Estimates for ideal, clean interfaces

{"formula": "cubic Po(100) on tetragonal HfSiO4(110)", "xc": "surrogate r2SCAN+rVV10", "remark": "this method failed a lab check: work of separation", "separation work [J m-2]": 0.39}
{"formula": "tetragonal TaRu(111) on trigonal Mg4Nb2O9(0001)", "xc": "surrogate r2SCAN+rVV10", "remark": "this method failed a lab check: work of separation", "separation work [J m-2]": 1.84}
{"formula": "W(110) (Im-3m) on hexagonal NiSb(10-11)", "xc": "surrogate r2SCAN+rVV10", "separation work [J m-2]": 3.64}
{"formula": "P63/mmc V2AlC(10-10) on Cmcm YGe(001)", "xc": "surrogate r2SCAN+rVV10", "separation work [J m-2]": 1.53}